ML-r2SCAN+rVV10 with HSE06 band edges predicts that the Rb2Se(111)/tetragonal BaTiO3(110) heterojunction has a VBO (film relative to the substrate) of 2.40 eV. ML-r2SCAN+rVV10 with HSE06 band edges gives ML ZrSe3 on a Td-MoTe2 electrode (remark: this method failed a lab check) an n-type Schottky barrier of 0.40 eV.